# Learned estimates of DFT results for known or invented materials (not calculations)

| Formula | Method | Remark | Mean bond length [Å] |
|---|---|---|---|
| amorphous SiZnON (32 at.% Si, 5.6 at.% Zn, 48 at.% O and 14.4 at.% N) | ML-r2SCAN+rVV10 | a learned potential made the glass | 1.707 |
| amorphous Se-As-Te-Si (40 at.% As, 10 at.% Te and 4 at.% Si, balance Se) | ML-r2SCAN+rVV10 | a learned potential made the glass | 2.453 |